Estimated by a model fitted to DFT

At the ML-predicted r2SCAN+rVV10 level, I4/mcm Cr5B3(112) on Pmn21 Cu2MgSiS4(010) (remark: this method failed a lab check: work of separation) shows a work of separation of 2.3 J/m².
At the ML-predicted r2SCAN+rVV10 level, TaTe₄(100) grown on Ba₂SnO₄(001) (remark: this method failed a lab check: work of separation) shows a work of separation of 0.4 J/m².
According to ML-predicted r2SCAN+rVV10, Mg(101̄1) grown on TiSi₂(010) [Cmcm] has a work of separation of 2 J/m².
According to ML-predicted r2SCAN+rVV10, a Pt(001) coating on CrB-structured NbB(111) (remark: this method has passed no lab check, and failed one on pairs that react) has a work of separation of 5.5 J/m².
At the ML-predicted r2SCAN+rVV10 level, Bi₂O₂Se(103) grown on cubic SrZrO₃(110) shows a work of separation of 1.3 J/m².
At the ML-predicted r2SCAN+rVV10 level, tetragonal GeO₂(110) grown on B₆As(101̄1) shows a work of separation of 1.8 J/m².
According to ML-predicted r2SCAN+rVV10, CaAg(010) grown on SiTe₂(011̄1) has a work of separation of 1.5 J/m².
According to ML-predicted r2SCAN+rVV10, Hf₂Si(211) grown on Mo₂C(101) has a work of separation of 4.2 J/m².
At the ML-predicted r2SCAN+rVV10 level, CuAlSe₂(110) grown on NaTmS₂(0001) shows a work of separation of 0.3 J/m².
According to ML-predicted r2SCAN+rVV10, SrCN₂(011̄2) grown on ZnSnP₂(110) has a work of separation of 0.9 J/m².
At the ML-predicted r2SCAN+rVV10 level, MgAl₂O₄(110) grown on BaNiO₃(112̄0) shows a work of separation of 1.2 J/m².
At the ML-predicted r2SCAN+rVV10 level, Pm-3m NbRh3(110) on Pm-3m VIr3(100) shows a work of separation of 5.5 J/m².
According to ML-predicted r2SCAN+rVV10, RuB₂(001) grown on W₅Si₃(110) has a work of separation of 4.8 J/m².
According to ML-predicted r2SCAN+rVV10, CoGa(110) grown on ThSe(100) has a work of separation of 2.5 J/m².
At the ML-predicted r2SCAN+rVV10 level, P63/mmc Pt2B(0001) on R-3 BaSnF6(11-20) (remark: this method failed a lab check: work of separation) shows a work of separation of 0.4 J/m².
According to ML-predicted r2SCAN+rVV10, Ni₂Ge(001) grown on CoSi₂(111) has a work of separation of 3.7 J/m².